At the ML-r²SCAN+rVV10 level, the ZnPI₃ homobilayer (remark: this method failed a lab check) shows a work of adhesion of 0.209 J/m^2.
According to ML-r²SCAN+rVV10, the NbScTe₆ homobilayer (remark: this method failed a lab check) has a work of adhesion of 0.353 J/m^2.
According to ML-r²SCAN+rVV10, bilayer ZrTiTe4 (remark: this method failed a lab check) has a work of adhesion of 0.343 J/m^2.
At the ML-r²SCAN+rVV10 level, bilayer CrCuTe2Se6 (remark: this method failed a lab check) shows a work of adhesion of 0.360 J/m^2.
At the ML-r²SCAN+rVV10 level, the SrI₂ homobilayer (remark: this method failed a lab check) shows a work of adhesion of 0.180 J/m^2.
At the ML-r²SCAN+rVV10 level, bilayer NaOH (remark: this method failed a lab check) shows a work of adhesion of 0.379 J/m^2.
At the ML-r²SCAN+rVV10 level, bilayer Mn3S4 (remark: this method failed a lab check) shows a work of adhesion of 0.434 J/m^2.
At the ML-r²SCAN+rVV10 level, bilayer Zn2Lu2Te5 (remark: this method failed a lab check) shows a work of adhesion of 0.292 J/m^2.
At the ML-r²SCAN+rVV10 level, the CoTaTe₄ homobilayer (remark: this method failed a lab check) shows a work of adhesion of 0.358 J/m^2.
At the ML-r²SCAN+rVV10 level, the MoAgP₂S₆ homobilayer (remark: this method failed a lab check) shows a work of adhesion of 0.255 J/m^2.
At the ML-r²SCAN+rVV10 level, bilayer BiTe2 (remark: this method failed a lab check) shows a work of adhesion of 0.355 J/m^2.
At the ML-r²SCAN+rVV10 level, the GaNH₃F₃ homobilayer (remark: this method failed a lab check) shows a work of adhesion of 0.538 J/m^2.
At the ML-r²SCAN+rVV10 level, the Nb₃RhTe₈ homobilayer (remark: this method failed a lab check) shows a work of adhesion of 0.373 J/m^2.
At the ML-r²SCAN+rVV10 level, the PdAsBr homobilayer (remark: this method failed a lab check) shows a work of adhesion of 0.314 J/m^2.
According to ML-r²SCAN+rVV10, the Zr₂PS₂ homobilayer (remark: this method failed a lab check) has a work of adhesion of 0.327 J/m^2.
According to ML-r²SCAN+rVV10, the NiCl₂O₈ homobilayer (remark: this method failed a lab check) has a work of adhesion of 0.186 J/m^2.
According to ML-r²SCAN+rVV10, the AcAgP₂S₆ homobilayer (remark: this method failed a lab check) has a work of adhesion of 0.256 J/m^2.
According to ML-r²SCAN+rVV10, bilayer ZrGeTe3 (remark: this method failed a lab check) has a work of adhesion of 0.307 J/m^2.
According to ML-r²SCAN+rVV10, the Hf₂PTe₂ homobilayer (remark: this method failed a lab check) has a work of adhesion of 0.355 J/m^2.
According to ML-r²SCAN+rVV10, the YHBr₂ homobilayer (remark: this method failed a lab check) has a work of adhesion of 0.195 J/m^2.
According to ML-r²SCAN+rVV10, the CdSe homobilayer (remark: this method failed a lab check) has a work of adhesion of 0.290 J/m^2.
According to ML-r²SCAN+rVV10, the CaAsSe₃ homobilayer (remark: this method failed a lab check) has a work of adhesion of 0.248 J/m^2.
At the ML-r²SCAN+rVV10 level, the VF₄ homobilayer (remark: this method failed a lab check) shows a work of adhesion of 0.268 J/m^2.
At the ML-r²SCAN+rVV10 level, the TiTaS₄ homobilayer (remark: this method failed a lab check) shows a work of adhesion of 0.339 J/m^2.
At the ML-r²SCAN+rVV10 level, bilayer Ni2WS4 (remark: this method failed a lab check) shows a work of adhesion of 0.327 J/m^2.
At the ML-r²SCAN+rVV10 level, the Mo₂AsTe₂ homobilayer (remark: this method failed a lab check) shows a work of adhesion of 0.362 J/m^2.
At the ML-r²SCAN+rVV10 level, the YGaS homobilayer (remark: this method failed a lab check) shows a work of adhesion of 0.345 J/m^2.
At the ML-r²SCAN+rVV10 level, the CaCl₂O₄ homobilayer (remark: this method failed a lab check) shows a work of adhesion of 0.309 J/m^2.
According to ML-r²SCAN+rVV10, the TiNBr homobilayer (remark: this method failed a lab check) has a work of adhesion of 0.245 J/m^2.
According to ML-r²SCAN+rVV10, the PbTe₂Se₄ homobilayer (remark: this method failed a lab check) has a work of adhesion of 0.329 J/m^2.
According to ML-r²SCAN+rVV10, the FrSe₂Cl₂ homobilayer (remark: this method failed a lab check) has a work of adhesion of 0.253 J/m^2.
At the ML-r²SCAN+rVV10 level, the GeCN₂H₃ homobilayer (remark: this method failed a lab check) shows a work of adhesion of 0.275 J/m^2.